Values estimated by a neural network for materials that may not exist (not calculations)

* CaSnS3O12 (R3c, rhombohedral): ML-r²SCAN (remark: without LO-TO splitting) top optical phonon 1349 cm⁻¹